Estimates, from a fitted model

Panel (b): tetragonal PtNdSi3 (I4mm, tetragonal), room-temperature ML-estimated lattice parameter a 3.968 ångströms.